Estimated by a model fitted to DFT

germanium, interstitial Ta diffusion, q = +2
functional: ML-predicted HSE06 hybrid DFT
migration barrier: 1.76 eV

CdTe [F-43m], Au migration by the interstitial mechanism, zinc-blende, charge +1
functional: ML-predicted HSE06 hybrid DFT
migration barrier: 0.5 eV

β-gallium oxide [C2/m, No. 12], diffusion of Ga-site Mn via Ga vacancies, q = -4
functional: ML-r2SCAN meta-GGA
migration barrier: 1.97 eV

ZnTe [F-43m], Ga migration by the interstitial mechanism, zinc-blende, charge 0
functional: ML-HSE06 hybrid DFT
migration barrier: 0.93 eV